These calculated values have been blurred a little, so none is exact

SiGe (space group F-43m), Mn(i)^+1, ordered zinc-blende, unpaired electrons: 4 by approximate r2SCAN → activation energy for migration (in all three dimensions) 0.4 eV
ZrO2 (space group P21/c), mobile interstitial Au carrying total charge +3, monoclinic by approximate r2SCAN → rate-limiting migration barrier (within the (1 0 0) plane) 3.71 eV
Al2O3, interstitial Mn atoms, q = +2, θ-phase, unpaired electrons: 5 by approximate r2SCAN → migration barrier (along [0 1 0]) 0.84 eV
In0.5Ga0.5As, with In and Ga in alternate (001) planes (the real alloy is mostly random), 0 state of Pt on interstitial sites by approximate r2SCAN → migration barrier (in all three dimensions) 0.58 eV
TiO2, interstitial Cu atom in charge state +2, anatase, unpaired electrons: 1 by approximate r2SCAN → migration barrier (in all three dimensions) 1.15 eV
ZnSe (space group F-43m), interstitial Cr atom [+1], zinc-blende, unpaired electrons: 5 by approximate r2SCAN → migration barrier (in all three dimensions) 0.41 eV
rhombohedral LaAlO3, interstitially diffusing B carrying total charge +3 by approximate r2SCAN → migration barrier (within the (0 0 1) plane) 1.59 eV
Y2O3 (space group Ia-3), interstitially diffusing Ru carrying total charge +1, bixbyite, unpaired electrons: 1 by approximate HSE06 (remark: If the spin changes on the way, to 3 unpaired electrons, the barrier in r2SCAN could be as low as 2.10 eV; If the spin changes on the way, to 3 unpaired electrons, the barrier in HSE06 could be as low as 2.14 eV) → kinetic barrier to long-range diffusion (in all three dimensions) 2.5 eV
rhombohedral LiTaO3, interstitial Sn [+4] by approximate r2SCAN (remark: In r2SCAN the search met a form with two or more host atoms on other elements' sites, 2.0 eV under the path's top) → hopping barrier for long-range diffusion (in all three dimensions) 4.37 eV
SiO2 (space group P3221), Ga migration by the interstitial mechanism, α-quartz, charge +3 by approximate r2SCAN → migration barrier (along [0 0 1]) 0.19 eV
ZnTe (space group F-43m), Ti migration by the interstitial mechanism, zinc-blende, charge +1, unpaired electrons: 3 by approximate r2SCAN → kinetic barrier to long-range diffusion (in all three dimensions) 1.09 eV
BN, B-site In with an adjacent B vacancy [-3], zinc-blende by approximate r2SCAN → migration energy (in all three dimensions) 3.35 eV
AlAs (space group F-43m), Mg atom at an interstitial site [+2], zinc-blende by approximate r2SCAN → migration barrier (in all three dimensions) 0.57 eV